Surrogate-model predictions

[ML-estimated r2SCAN+rVV10] AgIn5Se8(001) (P-42m)/CrN(100) (Fm-3m) interface: work of separation = 0.79 J/m²
[ML-estimated r2SCAN+rVV10] La(0001) (P63/mmc)/HfSi(001) (Pnma) interface: work of separation = 2.48 J/m²
[ML-estimated r2SCAN+rVV10] ZnTe(110) (F-43m)/LaSeF(10-10) (P63/mmc) interface: work of separation = 0.3 J/m²
[ML-estimated r2SCAN+rVV10] CrB(021) (Cmcm)/Be(10-11) (P63/mmc) interface: work of separation = 5.28 J/m²
[ML-estimated r2SCAN+rVV10] LaMg(111) (Pm-3m)/YCu5(10-10) (P6/mmm) interface: work of separation = 2.46 J/m²
[ML-estimated r2SCAN+rVV10] CaAg(001) (Cmcm)/NaBr(100) (Fm-3m) interface (remark: this method failed a lab check: work of separation): work of separation = 0.38 J/m²
[ML-estimated r2SCAN+rVV10] Cmcm ZrSi2(021) on P6/mmm YCu5(10-10): work of separation = 2.72 J/m²
[ML-estimated r2SCAN+rVV10] Pb(110) (Fm-3m)/Sr2SnS4(010) (Ama2) interface (remark: this method failed a lab check: work of separation): work of separation = 0.44 J/m²
[ML-estimated r2SCAN+rVV10] CuPd(110) on BaO(110) (rock salt structure) (remark: this method failed a lab check: a work of adhesion's change between two substrates): work of separation = 1.36 J/m²
[ML-estimated r2SCAN+rVV10] Sc-ended ScB2(11−21) with an AgMg(110) overlayer (remark: this method has passed no lab check, and failed one on pairs that react): work of separation = 1.56 J/m²
[ML-estimated r2SCAN+rVV10] GaAs(110) (F-43m)/Mg2Ge(110) (Fm-3m) interface: work of separation = 1 J/m²
[ML-estimated r2SCAN+rVV10] Pm-3m BaMoO3(100) on Fm-3m Au(111): work of separation = 1.53 J/m²